# Neural-network predictions for possibly hypothetical materials (not first-principles results)

According to ML-DFT (r2SCAN), VMn2Rh (F-43m, cubic) has an absorptive part of the interband relative permittivity at 1 eV of 37.

According to ML-DFT (r2SCAN), Lu2Ti2MoPt2 (Cmmm, orthorhombic) has an absorptive part of the interband relative permittivity at 1 eV of 33.

At the ML-DFT (r2SCAN) level, Sr6V6Ga9Si13Pt (P4/nmm, tetragonal) shows an absorptive part of the interband relative permittivity at 1 eV of 25.

At the ML-DFT (r2SCAN) level, Ti4Nb3Mo10C14 (Pm) shows an absorptive part of the interband relative permittivity at 1 eV of 35.